Learned estimates of DFT results for real and hypothetical materials (not simulated directly)

compound & space group & system & theory & remark & result \\
\hline
AlTlK₂Te₄ & #121 & - & ML-r2SCAN+rVV10 & - & formation energy from the elements -0.80 eV/atom \\
Cd₂Cu₄Ge₅Bi₂Te₄Se₁₀ & #2 & - & ML-QSGW & - & estimated bandgap energy 1.26 eV \\
CuLaTeS & #15 & - & ML-r2SCAN & - & r2SCAN electronic dielectric constant 10.2 \\
single-layer GeS in contact with RhTe₂ & - & - & ML-r2SCAN+rVV10 & - & unrelaxed interfacial cleavage energy 0.35 J/m^2 \\
Re(0001)/YAlO₃(010) (orthorhombic perovskite type) & - & - & ML-r2SCAN+rVV10 with HSE06 band edges & - & n-type barrier height 3.85 eV \\
tetragonal MnAl(201) on a rhombohedral GeTe(112̄0) substrate & - & - & ML-r2SCAN+rVV10 with HSE06 band edges & this method failed a lab check & n-type barrier height 0.51 eV \\
Zn₁₅Hg & #187 & (0001) slab & ML-r2SCAN+rVV10 & - & surface formation energy 0.67 J/m^2 \\
TiNi/ZnS(001) metal-semiconductor junction & - & - & ML-r2SCAN with HSE06 band edges & this method failed a lab check & n-type barrier height 1.03 eV \\